Machine-learning estimates, not calculations

With estimated r2SCAN+rVV10, we obtain for an I4/mmm MoSi₂(110)/Imm2 Cu₂SnTe₃(101) junction a work of separation (WoS) of 1.64 J/m2. With estimated r2SCAN+rVV10, we obtain for Pmn21 AgCu2PS4(010) on Pbcn MgTe2O5(010) a work of separation (WoS) of 0.5 J/m2. With estimated r2SCAN+rVV10, we obtain for a P4/mmm Sr₂Nb₅O₉(001)/F4̄3m ScPdSb(100) junction (remark: this method failed a lab check: work of separation) a work of separation (WoS) of 1.16 J/m2. Calculations on a P6/mmm SrAg₅(0001)/P6₃/mcm Ta₅N₆(0001) junction with estimated r2SCAN+rVV10 yield a work of separation (WoS) of 1.96 J/m2. With estimated r2SCAN+rVV10, we obtain for a P6/mmm LaZn₅(0001)/P6₃/mmc WS₂(0001) junction (remark: this method failed a lab check: work of separation) a work of separation (WoS) of 0.77 J/m2. Calculations on a Cmcm ZrSi₂(001)/R3̄m KLaO₂(101̄4) junction with estimated r2SCAN+rVV10 (remark: this method failed a lab check: work of separation) yield a work of separation (WoS) of 1.22 J/m2. With estimated r2SCAN+rVV10, we obtain for a R3̄m NaInS₂(101̄4)/Pnma CaSnO₃(010) junction a work of separation (WoS) of 1.48 J/m2. With estimated r2SCAN+rVV10, we obtain for a Pnma ThS₂(100)/P4/nmm BaHCl(101) junction a work of separation (WoS) of 0.8 J/m2. Calculations on P4/nmm TmOI(001) on P-3m1 MgBr2(0001) with estimated r2SCAN+rVV10 yield a work of separation (WoS) of 0.18 J/m2. With estimated r2SCAN+rVV10, we obtain for P6/mmm SrPd5(11-21) on Pbcn W2C(010) a work of separation (WoS) of 3.98 J/m2. With estimated r2SCAN+rVV10, we obtain for a Pm3̄m TiRe(111)/Pm3̄m Ti₃AlC(111) junction a work of separation (WoS) of 5.07 J/m2. Calculations on a P4/nmm AgLaOS(102)/Pm3̄m CsCl(100) junction with estimated r2SCAN+rVV10 yield a work of separation (WoS) of 0.5 J/m2. Calculations on a Cmc2₁ BaZnF₄(010)/Fd3̄m Ca₂Nb₂O₇(110) junction with estimated r2SCAN+rVV10 yield a work of separation (WoS) of 0.55 J/m2. With estimated r2SCAN+rVV10, we obtain for an I4/mmm SrGa₄(103)/Fm3̄m Ni(111) junction a work of separation (WoS) of 2.85 J/m2. With estimated r2SCAN+rVV10, we obtain for a P6₃/mcm Nb₅N₆(101̄0)/4H SiC(112̄0) junction (remark: this method failed a lab check: work of separation) a work of separation (WoS) of 3.39 J/m2. With estimated r2SCAN+rVV10, we obtain for a P3₁21 BeF₂(011̄1)/Fm3̄m MgO(100) junction a work of separation (WoS) of 0.87 J/m2. Calculations on a P4/mbm Mo₃B₂(100)/Imma BaAg₂(112) junction with estimated r2SCAN+rVV10 yield a work of separation (WoS) of 2.08 J/m2. Calculations on a P4/mmm BaNb₇O₉(001)/Pm3̄m RbAu(100) junction with estimated r2SCAN+rVV10 (remark: this method failed a lab check: work of separation) yield a work of separation (WoS) of 0.8 J/m2. Calculations on a Pm3̄m FeRh(111)/P6₃/mcm Y₅Si₃(0001) junction with estimated r2SCAN+rVV10 yield a work of separation (WoS) of 3.08 J/m2. Calculations on I4/mcm Ta2Si(101) on P-3m1 AgScSe2(10-12) with estimated r2SCAN+rVV10 (remark: this method failed a lab check: work of separation) yield a work of separation (WoS) of 2.04 J/m2. Calculations on a Pm3̄m ScAl₃(111)/P6₃/mmc Ti(0001) junction with estimated r2SCAN+rVV10 yield a work of separation (WoS) of 3.78 J/m2. With estimated r2SCAN+rVV10, we obtain for Pn-3m SiC2N4(100) on Pm-3m KZnF3(100) a work of separation (WoS) of 0.75 J/m2. Calculations on a P3̄m1 TiS₂(0001)/P6₃/mmc MnTe(101̄0) junction with estimated r2SCAN+rVV10 yield a work of separation (WoS) of 0.26 J/m2. Calculations on Pd(111) on Si-ended RuSi(111) (caesium chloride structure) with estimated r2SCAN+rVV10 (remark: this method has passed no lab check, and failed one on pairs that react) yield an interfacial cleavage energy of 4.29 J/m2.